Machine-learning estimates, not calculations

ML-predicted r2SCAN+rVV10 run on CoSi2 (111) [Fm-3m]/Nb3Sn (111) [Pm-3n] interface finished: W_sep = 3.89 J/m²
ML-predicted r2SCAN+rVV10 run on TiAl3 (101) [I4/mmm]/YZn (100) [Pm-3m] interface finished: W_sep = 3.19 J/m²
ML-predicted r2SCAN+rVV10 run on Pm-3m MgAu(100) on P-6m2 ZrTe(11-20) finished: W_sep = 1.59 J/m²
ML-predicted r2SCAN+rVV10 run on Nb3Si2 (110) [P4/mbm]/ThTe (110) [Pm-3m] interface finished: W_sep = 2.59 J/m²
ML-predicted r2SCAN+rVV10 run on Ti(0001) on AlF3(11−20) (rhombohedral trifluoride structure) (remark: this method failed a lab check: a work of adhesion's change between two substrates) finished: W_sep = 1.38 J/m²
ML-predicted r2SCAN+rVV10 run on TaGe2 (10-10) [P6222]/HfTe2 (0001) [P-3m1] interface finished: W_sep = 1.03 J/m²
ML-predicted r2SCAN+rVV10 run on Ga (111) [Cmce]/ThCl4 (101) [I41/amd] interface (remark: this method failed a lab check: work of separation) finished: W_sep = 0.35 J/m²
ML-predicted r2SCAN+rVV10 run on MgPd (110) [Pm-3m]/AgCuS (100) [Cmcm] interface (remark: this method failed a lab check: work of separation) finished: W_sep = 1.53 J/m²
ML-predicted r2SCAN+rVV10 run on Pm-3m Ti3AlC(100) on Pnma TiB(001) finished: W_sep = 5.71 J/m²
ML-predicted r2SCAN+rVV10 run on Zr2Ni (101) [I4/mcm]/Sc2C (01-11) [P-3m1] interface finished: W_sep = 2.59 J/m²
ML-predicted r2SCAN+rVV10 run on WC (10-10) [P-6m2]/Pt2B (10-10) [P63/mmc] interface finished: W_sep = 3.79 J/m²
ML-predicted r2SCAN+rVV10 run on TaB (010) [Cmcm]/Ag2BaGeS4 (110) [I-42m] interface (remark: this method failed a lab check: work of separation) finished: W_sep = 2.36 J/m²
ML-predicted r2SCAN+rVV10 run on Pnnm NiSb2(101) on R-3m CuRhO2(10-14) (remark: this method failed a lab check: work of separation) finished: W_sep = 1.63 J/m²
ML-predicted r2SCAN+rVV10 run on Co2AlSi2 (11-20) [P-3m1]/Nb4AlC3 (0001) [P63/mmc] interface finished: W_sep = 4.29 J/m²
ML-predicted r2SCAN+rVV10 run on W2B (101) [I4/mcm]/ZrMo2 (110) [Fd-3m] interface finished: W_sep = 6.36 J/m²
ML-predicted r2SCAN+rVV10 run on YGa2 (11-20) [P6/mmm]/TiAlN2 (001) [P4/mmm] [rock salt (100)] interface finished: W_sep = 1.8 J/m²
ML-predicted r2SCAN+rVV10 run on TaMoN (001) [P4/nmm]/LaRh (010) [Cmcm] interface finished: W_sep = 1.41 J/m²
ML-predicted r2SCAN+rVV10 run on F-43m CdSe(110) on P63/mmc BaAgP(10-10) finished: W_sep = 0.71 J/m²
ML-predicted r2SCAN+rVV10 run on LuRh2 (111) [Fd-3m]/Y2C (0001) [R-3m] interface finished: W_sep = 3.66 J/m²
ML-predicted r2SCAN+rVV10 run on MgGeAs2 (100) [I-42d]/K3Bi (0001) [P63/mmc] interface finished: W_sep = 0.98 J/m²
ML-predicted r2SCAN+rVV10 run on YbIn (100) [Pm-3m]/Cd2GeAs4 (001) [Pnma] interface (remark: this method failed a lab check: work of separation) finished: W_sep = 1.8 J/m²
ML-predicted r2SCAN+rVV10 run on CdBr2 (0001) [P63mc] [4H polytype]/CaMg2N2 (10-11) [P-3m1] interface finished: W_sep = 0.31 J/m²
ML-predicted r2SCAN+rVV10 run on ScNi2 (111) [Fd-3m]/SrZrO3 (100) [Pm-3m] interface (remark: this method failed a lab check: work of separation) finished: W_sep = 2.55 J/m²
ML-predicted r2SCAN+rVV10 run on NbPd3 (112) [I4/mmm]/Cu (111) [Fm-3m] interface finished: W_sep = 3.56 J/m²